Estimates for ideal, clean interfaces

When the HfSi(111)/Fe(110) interface is calculated with ML-r2SCAN+rVV10 (remark: this method has passed no lab check, and failed one on pairs that react), the work of separation W_sep is 3.8 J/m^2.
When Mg₂Sn(110) (Fm3̄m) with a HfH₂(112) (I4/mmm) overlayer is calculated with ML-r2SCAN+rVV10 (remark: this method failed a lab check: work of separation), the work of separation W_sep is 1.65 J/m^2.
When K₃P(101̄0) (P6₃/mmc) with a CdS(110) (F4̄3m) overlayer is calculated with ML-r2SCAN+rVV10, the work of separation W_sep is 0.64 J/m^2.
We ran ML-r2SCAN+rVV10 on W(100) (Im3̄m) with a Ni₂B(211) (I4/mcm) overlayer and found that its work of separation W_sep is 5.69 J/m^2.
We ran ML-r2SCAN+rVV10 on P63/mcm Ti5Si3(10-10) on Fm-3m Mg2Ge(110) (remark: this method failed a lab check: work of separation) and found that its work of separation W_sep is 2.19 J/m^2.
We ran ML-r2SCAN+rVV10 on WS₂(0001) (P6₃/mmc) with a VRh₃(111) (Pm3̄m) overlayer (remark: this method failed a lab check: work of separation) and found that its work of separation W_sep is 1.57 J/m^2.
When YAlO₃(001) (Pnma) with a ThTe(110) (Pm3̄m) overlayer is calculated with ML-r2SCAN+rVV10 (remark: this method failed a lab check: work of separation), the work of separation W_sep is 1.95 J/m^2.
When Hf₃Ge(110) (P4₂/n) with a LaCuO₃(011̄2) (R3̄c) overlayer is calculated with ML-r2SCAN+rVV10, the work of separation W_sep is 9.46 J/m^2.
We ran ML-r2SCAN+rVV10 on BaHCl(001) (P4/nmm) with a Cu₃Sn(001) (Pmmn) overlayer (remark: this method failed a lab check: work of separation) and found that its work of separation W_sep is 0.33 J/m^2.
When Pnnm FeAs2(001) on Fm-3m SnF3(111) is calculated with ML-r2SCAN+rVV10, the work of separation W_sep is 0.77 J/m^2.
We ran ML-r2SCAN+rVV10 on Fm-3m Co2FeAl(110) on Cmcm Hf3AlN(001) and found that its work of separation W_sep is 3.73 J/m^2.
We ran ML-r2SCAN+rVV10 on Cu₂GeTe₃(010) (Imm2) with a NbB₂(101̄1) (P6/mmm) overlayer and found that its work of separation W_sep is 1.25 J/m^2.
We ran ML-r2SCAN+rVV10 on TiH₂(101) (I4/mmm) with a Pt(100) (Fm3̄m) overlayer and found that its work of separation W_sep is 4.27 J/m^2.
We ran ML-r2SCAN+rVV10 on YF₃(010) (Pnma) with an InAs(110) (F4̄3m) overlayer and found that its work of separation W_sep is 0.43 J/m^2.
When NbP(001) (I4₁md) with a NiGe(001) (Pnma) overlayer is calculated with ML-r2SCAN+rVV10, the work of separation W_sep is 3.57 J/m^2.
When LiZn(100) (Fd3̄m) with a Sc₃InN(110) (Pm3̄m) overlayer is calculated with ML-r2SCAN+rVV10, the work of separation W_sep is 2.16 J/m^2.
We ran ML-r2SCAN+rVV10 on P4/mmm TiAl(001) on Pnma Ni2Si(100) and found that its work of separation W_sep is 4.64 J/m^2.
We ran ML-r2SCAN+rVV10 on GaAs(111)B (F4̄3m) with a PrH₂(111) (Fm3̄m) overlayer (remark: this method failed a lab check: work of separation) and found that its work of separation W_sep is 1.65 J/m^2.
We ran ML-r2SCAN+rVV10 on Imma BaPbO3(121) on P31c Ge3N4(10-10) and found that its work of separation W_sep is 2 J/m^2.
When Hf(0001) on Ta3N5(011) (pseudobrookite structure) is calculated with ML-r2SCAN+rVV10 (remark: this method failed its lab check), the work of separation W_sep is 3.42 J/m^2.
We ran ML-r2SCAN+rVV10 on Rh₂S₃(001) (Pbcn) with a SrAs(101̄0) (P6̄2m) overlayer and found that its work of separation W_sep is 2.3 J/m^2.
We ran ML-r2SCAN+rVV10 on the ZnO(101̄0)/Al(111) interface (remark: this method failed a lab check: a work of adhesion's change between two substrates) and found that its work of separation W_sep is 1.6 J/m^2.
We ran ML-r2SCAN+rVV10 on Fd-3m Fe3O4(100) on Pm-3m NiAl(110) and found that its work of separation W_sep is 1.81 J/m^2.
When Ca₂SnO₄(010) (Pbam) with a MoP(101̄1) (P6̄m2) overlayer is calculated with ML-r2SCAN+rVV10 (remark: this method failed a lab check: work of separation), the work of separation W_sep is 2 J/m^2.
We ran ML-r2SCAN+rVV10 on P4/mmm MnPt(110) on P4/mmm MnPd(110) and found that its work of separation W_sep is 3.96 J/m^2.
When CoF₂(101) (P4₂/mnm) with a SrAl₄O₇(100) (C2/c) overlayer is calculated with ML-r2SCAN+rVV10, the work of separation W_sep is 1.05 J/m^2.
We ran ML-r2SCAN+rVV10 on Pm-3n Mo3Ge(100) on Pnma SrCaSn(100) (remark: this method failed a lab check: work of separation) and found that its work of separation W_sep is 1.85 J/m^2.
When TbNiSb(100) (F4̄3m) with a GaSe(0001) (P6₃/mmc) overlayer is calculated with ML-r2SCAN+rVV10, the work of separation W_sep is 0.61 J/m^2.
We ran ML-r2SCAN+rVV10 on TiSi₂(010) (Fddd) with a Tc(0001) (P6₃/mmc) overlayer and found that its work of separation W_sep is 4.45 J/m^2.
When the Mo₂N(001)/Sr(001) interface is calculated with ML-r2SCAN+rVV10 (remark: this method has passed no lab check, and failed one on pairs that react), the work of separation W_sep is 1.62 J/m^2.
We ran ML-r2SCAN+rVV10 on CoSi₂(111) (Fm3̄m) with a LiZn(111) (Fd3̄m) overlayer and found that its work of separation W_sep is 2 J/m^2.
We ran ML-r2SCAN+rVV10 on Pm-3m LuMg(110) on I-42d ZnSnSb2(110) (remark: this method failed a lab check: work of separation) and found that its work of separation W_sep is 1.85 J/m^2.